Values estimated by a neural network for materials that may not exist

ML-r²SCAN+U run on Ba2InCoO5 in P-1 finished: E(lowest non-FM order) − E(FM) = -17 meV per magnetic atom
ML-DFT (r2SCAN) run on trigonal RbMnS₂ in P3̄m1 finished: E(lowest non-FM order) − E(FM) = -12 meV per magnetic atom
ML-hybrid DFT (HSE06) run on Cu3CdBeO5 in P42mc finished: E(lowest non-FM order) − E(FM) = -25 meV per magnetic atom
ML-r²SCAN+U run on tetragonal Sc₂TaVGe₂O₁₂ in P4/m finished: E(lowest non-FM order) − E(FM) = -2 meV per magnetic atom
ML-r²SCAN+U run on ZnCoO(SeO3) in P212121 finished: E(lowest non-FM order) − E(FM) = -8 meV per magnetic atom
ML-r²SCAN+U run on cubic ZrCu₃Fe₄O₁₂ in Im3̄ finished: E(lowest non-FM order) − E(FM) = -137 meV per magnetic atom
ML-DFT (r2SCAN) run on orthorhombic Tm₆Ir₂Si in Immm (remark: 4f moments left out) finished: E(lowest non-FM order) − E(FM) = 2 meV per magnetic atom
ML-DFT (r2SCAN) run on tetragonal CaCrFeSi₂ in P4/nmm finished: E(lowest non-FM order) − E(FM) = -125 meV per magnetic atom
ML-r²SCAN+rVV10 run on orthorhombic Sc₂Mn₅As₂C₂ in Amm2 finished: E(lowest non-FM order) − E(FM) = -86 meV per magnetic atom
ML-DFT (r2SCAN) run on rhombohedral Na₉Ni₇Ga₁₂O₃₆ in R3̄ finished: E(lowest non-FM order) − E(FM) = 1 meV per magnetic atom
ML-r²SCAN+U run on CaMn3Re4O12 in Im-3 finished: E(lowest non-FM order) − E(FM) = -123 meV per magnetic atom
ML-DFT (r2SCAN) run on cubic ScNiGa₃ in Pm3̄m finished: E(lowest non-FM order) − E(FM) = 1 meV per magnetic atom